Estimates, from a fitted model

compound | ML-estimated c-axis length [nm]
EuRbGe₃ (space group I4mm, #107): 1.198
ErMn₀.₀₄Fe₁.₉₆Ge₂ (space group I4/mmm, #139): 0.983
Ce2Pt17 (space group R-3m): 0.827
Pr₂Mn₃Cu₉Sb₇ (space group P-6, #174): 0.504
CeTaGe₃ (space group P6₃/mmc, #194): 0.642
Ca₅Ni₄O₁₂ (space group P3c1, #158): 1.126
ordered Sr₀.₅Ca₀.₅O (space group R-3m, #166): 1.220
Sr2SnGe2 (space group P4/mbm): 0.4755